Al₂WO₆ in P4₂/mnm, tungsten antisite on the aluminum site
functional: ML-HSE06 hybrid DFT
remark: further charges may be stable
ε(1+/0) − Ev: 2.56 eV

Cu13Al2SnS16 in Cm
functional: ML-r2SCAN meta-GGA
formation enthalpy: -0.49 eV per atom